| Crystal | Functional | Remark | Result |
|---|---|---|---|
| InAs1−xPx (x = 0.1875)/InxAl1−xAs (x = 0.6875) heterojunction on In0.75Al0.25As(110) | ML-HSE06+SOC | this method failed a lab check | electron barrier from the first layer into the second 0.27 eV |
| a-Be0.9Ge0.1O1.1 deposited on InGaSb2 | ML-r2SCAN with hybrid band edges | a learned potential made the glass; this method failed a lab check | electron barrier 3.57 eV |
| β-Al0.5In0.25Ga1.25O3/β-Al1.5In0.25Ga0.25O3 on β-Al0.5Ga1.5O3(010) | an ML model of a dielectric-dependent hybrid+SOC | this method failed a lab check | hole barrier from the first layer into the second 0.31 eV |
| amorphous Nb54Ti36La10 oxide | ML-r2SCAN+rVV10 | a learned potential made the glass | Young's modulus 87 GPa |